Values estimated by a neural network for real and hypothetical materials:

With ML-DFT (r2SCAN), we obtain for the LaZn4/c-BN(110) metal-semiconductor junction an interface energy of 3.18 J/m².

With ML-DFT (r2SCAN), we obtain for the BaGe6/Ge(001) metal-semiconductor junction an interface energy of 0.17 J/m².

With ML-DFT (r2SCAN), we obtain for the Rh3Se8/O-terminated diamond(001) metal-semiconductor junction an interface energy of -0.69 J/m².

Calculations on the ScAg4/AlAs(110) metal-semiconductor junction with ML-DFT (r2SCAN) yield an interface energy of 0.51 J/m².

With ML-DFT (r2SCAN), we obtain for the Pt3Sn/GaAs(001) metal-semiconductor junction an interface energy of 0.29 J/m².

With ML-DFT (r2SCAN), we obtain for Ca5Si3 on Cd2SeTe(001) an interface energy of -1.72 J/m².

Calculations on the Cu2Sb/BP(001) metal-semiconductor junction with ML-DFT (r2SCAN) yield an interface energy of 0.98 J/m².

Calculations on the LuSi/InGaAs2(001) metal-semiconductor junction with ML-DFT (r2SCAN) yield an interface energy of -0.28 J/m².